# Learned estimates of DFT results for known or invented materials (not calculations)

When Cr2FeO6V (space group R3) is calculated with ML-r2SCAN+U (remark: without LO-TO splitting), the top zone-centre optical mode is 666 1/cm.
When FO3RbSe (space group P21/c) is calculated with ML-r²SCAN (remark: without LO-TO splitting), the top zone-centre optical mode is 974 1/cm.
When Ba2Fe3O8Y (space group P4/mmm) is calculated with ML-r2SCAN+U (remark: without LO-TO splitting), the top zone-centre optical mode is 678 1/cm.
We ran ML-r²SCAN on BaCa7Ir2Ni4 (space group R-3m) (remark: without LO-TO splitting) and found that its top zone-centre optical mode is 266 1/cm.
When Cs3MnO3 (space group P-1) is calculated with ML-PBEsol+U (remark: without LO-TO splitting), the top zone-centre optical mode is 588 1/cm.
We ran ML-r2SCAN+rVV10 on O2SnSr (space group Pm) (remark: without LO-TO splitting) and found that its top zone-centre optical mode is 600 1/cm.
When NiO4Y2 (space group Imma) is calculated with ML-r2SCAN+U (remark: without LO-TO splitting), the top zone-centre optical mode is 649 1/cm.
When Ag2F13Fe4O3 (space group P212121) is calculated with ML-r2SCAN+U (remark: without LO-TO splitting), the top zone-centre optical mode is 888 1/cm.
When Mn2(CO3)3 (space group P-1) is calculated with ML-r2SCAN+U (remark: without LO-TO splitting), the top zone-centre optical mode is 1621 1/cm.
We ran ML-r²SCAN on Cd4MgO5 (space group R3m) (remark: without LO-TO splitting) and found that its top zone-centre optical mode is 556 1/cm.
When Cr3O15W2 (space group I-4) is calculated with ML-r²SCAN (remark: without LO-TO splitting), the top zone-centre optical mode is 1109 1/cm.
We ran ML-r²SCAN on Ir2NbRh (space group Cmmm) (remark: without LO-TO splitting) and found that its top zone-centre optical mode is 220 1/cm.